# Neural-network predictions for possibly hypothetical materials (not first-principles results)

B8 Nb7 O32 Tc1 in I-42m, No. 121 | ML-DFT (r2SCAN) (remark: without LO-TO splitting) | highest Γ-point phonon frequency: 1075 cm⁻¹